Estimated by a model fitted to DFT

According to ML-predicted HSE06, one Co atom in an interstitial position immediately neighbouring interstitial Mn in diamond cubic Si in Fd-3m has an energy gain upon Co_i(0) + Mn_i(0) → Co_i–Mn_i(0) of 0.75 eV.
According to surrogate HSE06, the B_Sn-F_i complex in litharge-type SnO has a binding energy for B_Sn(+1) + F_i(-1) → B_Sn–F_i(0) of 0.8 eV.
According to estimated HSE06, a nearest-neighbor pair of a vacant Ga site and Ag at a Ga site in β-Ga2O3 has a binding energy with pair and constituents neutral of 1.55 eV.
At the ML-predicted HSE06 level, strontium on the hafnium site beside a boron atom occupying a hafnium site in polar orthorhombic HfO2 shows a binding energy of the neutral pair of 1.86 eV.
At the surrogate HSE06 level, a complex of beryllium on the hafnium site and a beryllium atom occupying a hafnium site in Hf0.5Zr0.5O2 in hafnia's polar orthorhombic form, with Hf and Zr in alternate (001) planes shows a charge-neutral pair binding energy of 2.16 eV.
At the ML-estimated HSE06 level, an interstitial Cr atom paired with the Co interstitial at nearest-neighbour distance in wurtzite GaN in P63mc shows a binding energy (attraction positive) for Co_i(+2) + Cr_i(+2) → Co_i–Cr_i(+4) of -1.26 eV.
According to surrogate HSE06, the nearest-neighbour configuration of the Br_O substitutional defect and the Sn_Zn substitutional defect in wurtzite ZnO in P63mc has a binding energy (positive if they attract) (Br_O(+1) + Sn_Zn(+2) → Br_O–Sn_Zn(+3)) of -1.23 eV.
At the ML-predicted HSE06 level, the 1NN complex of an extra Na atom between lattice sites with an interstitial Li atom in θ-Al2O3 shows a pair binding energy (Li_i(+1) + Na_i(+1) → Li_i–Na_i(+2)) of -0.37 eV.